Surrogate-model predictions

ML-HSE06 gives As in place of one Ga atom next to Ge substituting for Ga in β-Ga2O3 a binding energy (Fermi level at the conduction band's bottom) of 0.04 eV.
ML-estimated HSE06 gives interstitial Fe in the first coordination shell of a single Al atom replacing Hf in monoclinic HfO2 (P21/c) a binding energy (positive if they attract) (Al_Hf(0) + Fe_i(+3) → Al_Hf–Fe_i(+3)) of 1.98 eV.